Approximate values: calculated results with some random noise added.

If you need the binding energy for neutral pair from neutral constituents (positive = bound) for the Sr-F pair (Sr_Hf–Fᵢ) in monoclinic HfO₂ (remark: Sr_Hf–F_i(0) can rearrange into a lower defect; the host may rearrange around Sr_Hf–F_i(0); Sr_Hf–F_i can rearrange into a lower defect; the host may rearrange around Sr_Hf(0); the host may rearrange around F_i(0); F_i can rearrange into a lower defect), approximate HSE06 hybrid DFT gives about 2.24 eV.
Note that the approximate LDA (VASP, on a learned potential's structure, mesh ang: 48) mean segregation energy ΔE_seg per point defect for Σ9(221) Cu with S_Cu at the tight GB site is -0.31 eV.
For the trap depth E_c − E_t (+3/0) for C on O's site next to La on Zr's site in monoclinic ZrO2 (P21/c), the approximate HSE06 hybrid DFT value is 2.3 eV.
Turning to a Σ13(134) GB in Rh containing an interstitial S impurity in cavity 3, the approximate r2SCAN meta-GGA mean segregation energy ΔE_seg per point defect amounts to about -2.49 eV.
